Estimated by a model fitted to DFT

P6/mmm LaZn5(10-10) on Fm-3m Ca(100); ML-predicted r2SCAN+rVV10; ideal work of separation (W_sep) 1.92 J/m²
V(110)–VN(110) (rock salt structure) interface; ML-predicted r2SCAN+rVV10 (remark: this method has passed no lab check, and failed one on pairs that react); separation work 5.3 J/m²
film of ScGe(010) on Pd7Se2(001); ML-predicted r2SCAN+rVV10; ideal work of separation (W_sep) 3.11 J/m²
film of MgO(100) on LaSeF(10-10); ML-predicted r2SCAN+rVV10; ideal work of separation (W_sep) 0.49 J/m²
film of HfRu(100) on ZrC(100); ML-predicted r2SCAN+rVV10; ideal work of separation (W_sep) 4.82 J/m²
film of NiSi2(110) on NdCd(111); ML-predicted r2SCAN+rVV10; ideal work of separation (W_sep) 2.42 J/m²
film of TiNb3O6(10-11) on Li3N(10-10); ML-predicted r2SCAN+rVV10; ideal work of separation (W_sep) 1.98 J/m²
Al3Sc(111) on Al-ended Nb2AlC(0001) (211 MAX structure); ML-predicted r2SCAN+rVV10 (remark: this method has passed no lab check, and failed one on pairs that react); separation work 2.59 J/m²